Estimates, from a fitted model

# ML-estimated incompressibility [GPa]; ML-estimated volume per atom [Å^3]; ML-estimated thermal conductivity λ [W/(cm K)]; ML-estimated Debye characteristic temperature [kelvin]
Pb0.94Cu0.06O = 30.9, 19.10, 0.0190, 173
Mg3Ce2Au = 48.2, 26.2, 0.074, 199
RhGeCu2 = 162, 12.84, 0.237, 307
YCoF6 = 14.7, 14.40, 0.0225, 301
Hf2Sn = 124, 21.4, 0.130, 269
BaCl2O4 [Ccce] = 29.3, 17.56, 0.0143, 208
SmFe2Si2 = 121, 15.71, 0.128, 425
Ru0.3Co0.7 = 221, 11.92, 0.473, 468
NdGaPd = 87, 20.7, 0.093, 210
SrCrSeBr3 = 26.4, 27.8, 0.0081, 180
LiCaF3 [Pm-3m] = 74, 11.07, 0.0382, 550
Mg3H14Cr3N2S16 = 25.8, 15.93, 0.0170, 302
Zr2Er2Co3 = 90, 19.06, 0.062, 224
Te2Pd0.8Au0.2 = 63, 24.5, 0.130, 205
GdPt3B0.3395Si0.0105 = 189, 16.83, 0.149, 240
Ba0.7Sr0.3Co1.9As2 [I4/mmm] = 66, 19.65, 0.123, 289